A fitted model's guesses for known or invented materials:

formula  space group  case  theory  remark  result
SmVO₄  No. 157  -  ML-r2SCAN, quasi-harmonic to first order  -  mean linear thermal expansion coefficient at 300 K from r2SCAN 6 ppm/°C
Ag₂SrSiSe₃S  No. 8  P_S  ML-r2SCAN with HSE06 band edges  further charges may be stable  trap level Et − Ev (0/-) 0.1 eV